Properties predicted by machine learning for known or invented materials (not calculations)

junction between AlSb0.25As0.75 and Ga0.875In0.125As (substrate: In0.375Al0.625As(001)); ML-HSE06 + spin-orbit coupling (remark: this method failed a lab check); hole barrier from the first layer into the second: -0.3 eV
AlAs0.75P0.25/AlP on AlAs(001); ML-HSE06 + spin-orbit coupling (remark: this method failed a lab check); hole barrier from the first layer into the second: 0.2 eV
Hg0.1875Zn0.8125S0.125Te0.875/GaSb on GaSb(001); ML-HSE06 + spin-orbit coupling (remark: this method failed a lab check); hole barrier from the first layer into the second: -0.6 eV
junction between In0.1875Al0.0625Ga0.75As and Al0.125Ga0.875As0.9375P0.0625 (substrate: Zn0.575Cd0.425Se(110)); ML-HSE06 + spin-orbit coupling (remark: this method failed a lab check); hole barrier from the first layer into the second: 0.0 eV
In0.25Ga0.75As0.125Sb0.875/In0.25Al0.75As0.25Sb0.75 on InAs(001); ML-HSE06 + spin-orbit coupling (remark: this method failed a lab check); hole barrier from the first layer into the second: 0.4 eV
junction between Si0.6875Ge0.21875Sn0.09375 and AlAs (substrate: GaAs(001)); ML-HSE06 + spin-orbit coupling (remark: this method failed a lab check); hole barrier from the first layer into the second: 0.8 eV
junction between Mg0.9375Cd0.0625S and Si (substrate: Si(001)); ML-HSE06 + spin-orbit coupling (remark: this method failed a lab check); hole barrier from the first layer into the second: -2.0 eV
junction between Al0.75In0.25P and Sn0.125Ge0.875 (substrate: GaAs(001)); ML-HSE06 + spin-orbit coupling (remark: this method failed a lab check); hole barrier from the first layer into the second: -1.7 eV
In0.6875Ga0.3125As/In0.125Al0.1875Ga0.6875As on In0.375Ga0.625As(001); ML-HSE06 + spin-orbit coupling (remark: this method failed a lab check); hole barrier from the first layer into the second: 0.1 eV
junction between Mg0.6875Zn0.3125Te and CdTe (substrate: Hg0.625Zn0.375Te(001)); ML-HSE06 + spin-orbit coupling (remark: this method failed a lab check); hole barrier from the first layer into the second: -0.5 eV
junction between Ga0.875Al0.125N and In0.125Al0.625Ga0.25N (substrate: GaN(0001)); ML-HSE06 + spin-orbit coupling (remark: this method failed a lab check); hole barrier from the first layer into the second: 0.2 eV
junction between Ga0.875In0.125As and Ge0.6875Si0.3125 (substrate: Ge(110)); ML-HSE06 + spin-orbit coupling (remark: this method failed a lab check); hole barrier from the first layer into the second: -0.3 eV
junction between InAs and Al0.25In0.75P (substrate: AlAs0.6875Sb0.3125(110)); ML-HSE06 + spin-orbit coupling (remark: this method failed a lab check); hole barrier from the first layer into the second: 0.8 eV
junction between Al0.4375In0.5625P and In0.0625Al0.6875Ga0.25As0.0625P0.75Sb0.1875 (substrate: Si(001)); ML-HSE06 + spin-orbit coupling (remark: this method failed a lab check); hole barrier from the first layer into the second: -0.4 eV
junction between Ge0.90625Si0.09375 and In0.5625Al0.25Ga0.1875P (substrate: GaP0.5Sb0.5(001)); ML-HSE06 + spin-orbit coupling (remark: this method failed a lab check); hole barrier from the first layer into the second: 1.1 eV
junction between In0.625Al0.375As0.3125P0.6875 and In0.375Al0.625As0.75P0.25 (substrate: GaAs(001)); ML-HSE06 + spin-orbit coupling (remark: this method failed a lab check); hole barrier from the first layer into the second: -0.1 eV
junction between Hg0.5625Mg0.4375S0.5625Te0.4375 and Cd0.4375Zn0.5625Se (substrate: Zn0.625Cd0.375Se(001)); ML-HSE06 + spin-orbit coupling (remark: this method failed a lab check); hole barrier from the first layer into the second: 0.5 eV
junction between In0.75Al0.25As0.1875P0.8125 and In0.5Al0.5As0.625Sb0.375 (substrate: In0.375Al0.625As(001)); ML-HSE06 + spin-orbit coupling (remark: this method failed a lab check); hole barrier from the first layer into the second: -0.8 eV
junction between In0.5Al0.5As0.5625P0.4375 and Mg0.6875Zn0.3125Te (substrate: InP(110)); ML-HSE06 + spin-orbit coupling (remark: this method failed a lab check); hole barrier from the first layer into the second: -0.1 eV
AlAs0.4375Sb0.5625/In0.6875Ga0.3125As on GaAs(001); ML-HSE06 + spin-orbit coupling (remark: this method failed a lab check); hole barrier from the first layer into the second: 0.1 eV
Hg0.25Mg0.75S/Zn0.9375Cd0.0625S0.8125Te0.1875 on Ge(110); ML-HSE06 + spin-orbit coupling (remark: this method failed a lab check); hole barrier from the first layer into the second: -1.0 eV
junction between GaSb0.125As0.875 and AlP0.625As0.375 (substrate: GaAs(001)); ML-HSE06 + spin-orbit coupling (remark: this method failed a lab check); hole barrier from the first layer into the second: 1.0 eV
junction between Al0.6875In0.3125As and GaP (substrate: GaAs(110)); ML-HSE06 + spin-orbit coupling (remark: this method failed a lab check); hole barrier from the first layer into the second: 0.1 eV
junction between AlSb0.5As0.5 and AlAs (substrate: GaP(001)); ML-HSE06 + spin-orbit coupling (remark: this method failed a lab check); hole barrier from the first layer into the second: 0.9 eV
junction between In0.375Al0.3125Ga0.3125P and In0.125Al0.125Ga0.75P (substrate: AlP(001)); ML-HSE06 + spin-orbit coupling (remark: this method failed a lab check); hole barrier from the first layer into the second: 0.0 eV
junction between In0.625Al0.0625Ga0.3125As and MgTe0.1875Se0.8125 (substrate: Al0.75Ga0.25Sb(001)); ML-HSE06 + spin-orbit coupling (remark: this method failed a lab check); hole barrier from the first layer into the second: 1.3 eV
In0.375Al0.5625Ga0.0625As/InP on InP(110); ML-HSE06 + spin-orbit coupling (remark: this method failed a lab check); hole barrier from the first layer into the second: 0.2 eV
junction between GaAs and In0.9375Ga0.0625As0.25P0.75 (substrate: GaAs(001)); ML-HSE06 + spin-orbit coupling (remark: this method failed a lab check); hole barrier from the first layer into the second: 0.1 eV
junction between InP0.625As0.375 and In0.5Al0.5As0.875Sb0.125 (substrate: GaAs(001)); ML-HSE06 + spin-orbit coupling (remark: this method failed a lab check); hole barrier from the first layer into the second: -0.2 eV
junction between ZnO and Ga0.875In0.125N (substrate: ZnO(10−10)); ML-HSE06 + spin-orbit coupling (remark: this method failed a lab check); hole barrier from the first layer into the second: -0.1 eV
junction between Ga0.5In0.5As and Al0.875In0.125As (substrate: In0.125Al0.0625Ga0.8125As(001)); ML-HSE06 + spin-orbit coupling (remark: this method failed a lab check); hole barrier from the first layer into the second: 0.6 eV
junction between In0.1875Al0.8125As0.625P0.375 and CdTe0.3125Se0.6875 (substrate: GaAs(110)); ML-HSE06 + spin-orbit coupling (remark: this method failed a lab check); hole barrier from the first layer into the second: -0.5 eV